Estimates, from a fitted model

Take the ML-estimated Vickers hardness of Hf2SnSi to be 4.22 GPa.
By comparison, the ML-estimated indentation hardness of AgNdO3Sr is 4.91 GPa.
Likewise, SmO6 possesses an ML-estimated microhardness of 62 GPa.
Using Pt2.419Ir0.012Fe0.58Ni0.962Cu0.027? Its ML-estimated hardness is 2.73 gigapascals.